Rough figures, taken from calculations and perturbed at random.

With exchange and correlation described by approximate r2SCAN+rVV10, the work of separation for the rhombohedral AlF3(01-12)/cubic ZrO2(110) interface is about 0.7 J/m².
As for the Au(001)/SrMoO3(110) interface, the work of separation with approximate r2SCAN+rVV10 comes out at 1.2 J/m².
Estimated work of separation for two-layer arsenic (approximate r2SCAN+rVV10): about 0.26 J/m².
The work of separation obtained with approximate r2SCAN+rVV10 for the tetragonal MgF2(100)/tetragonal BaZrN2(001) interface is 0.5 J/m².
Density functional theory with approximate r2SCAN+rVV10 puts the work of separation for the cubic ScAs(100)/monoclinic Pd7Se2(001) interface at 2.04 J/m².
Property: work of separation; system: the orthorhombic MgSiN2(010)/fluorite CaF2(110) interface; approximate r2SCAN+rVV10 value: about 0.89 J/m².
The work of separation for the tetragonal BiOF(001)/rhombohedral CdCN2(01-12) interface, according to approximate r2SCAN+rVV10, is about 0.76 J/m².
Based on approximate r2SCAN+rVV10, the work of separation for the cation-ordered rock-salt Li3NbO4(100)/c-BN(100) interface is estimated at 1.93 J/m².
Approximate r2SCAN+rVV10 puts the work of separation for the fcc Al(110)/cubic SiC2N4(110) interface (remark: this method failed a lab check: work of separation) at 0.40 J/m².
In this work, the work of separation for the Pb(111)/LaPO4(001) interface (remark: this method failed a lab check: a work of adhesion's change between two substrates) at the approximate r2SCAN+rVV10 level is about 0.23 J/m².
[approximate r2SCAN+rVV10] The work of separation for CuAu(101) on V2C(111) (ζ-Fe2N structure) is about 2.7 J/m².
